Estimates, from a fitted model

# ML-estimated Debye temperature [K]; ML-estimated compression modulus [GPa]; ML-estimated volume per atom [Å³ per atom]
RbNi2I5, 115 14 34.0
PdOS, 253 46 16.12
SrFe2Te2O, 212 42 23.5
HfSe2.98Co0.02, 204 44 23.2
Co0.04Pt0.96, 242 290 14.97
NbSn5, 215 72 24.2
Ca3HfSi2S9, 312 47 22.5
K2Cu2SnSe4, 192 27 25.7